According to ML-r²SCAN, tetragonal Li₂Ta₃P₃O₁₇ (space group P4/n, tetragonal) has a shear modulus of 54 GPa.
At the ML-r2SCAN+rVV10 level, cubic Zr₄Sb₃ (space group I4̄3d, cubic) shows an estimated band gap of 0.00 eV.
At the ML-r²SCAN level, monoclinic BaW₂TeO₉ (space group P2₁, monoclinic) shows a formation energy of -2.32 eV per atom.
According to ML-r2SCAN+rVV10, MgGaAsS (space group R3m) has a hole mass of 0.47 m_e.